Within ML-r²SCAN with HSE06's shift, amorphous Al–Si–O (26.8 at.% Al, 11 at.% Si and 62.2 at.% O) (remark: a learned potential made the glass; this method failed a lab check) is found to have an estimated Tauc gap of 5.93 eV. Within ML-HSE06+SOC, the Al₀.₈₁₂₅Ga₀.₁₈₇₅As₀.₃₇₅Sb₀.₆₂₅/Al₀.₅Ga₀.₅As₀.₂₅Sb₀.₇₅ heterojunction, strained to GaSb (001) (remark: this method failed a lab check) is found to have an electron barrier from the first layer into the second of -0.01 eV. Within ML-r²SCAN+rVV10 with HSE06 band edges, Fd-3m LaPt2(110) on Pm-3m RbAu(110) (remark: this method failed a lab check) is found to have an electron barrier of -0.14 eV. Within ML-r²SCAN+rVV10, a stack of two SrPS₃ monolayers (remark: this method failed a lab check) is found to have a work of separation of 0.230 J/m².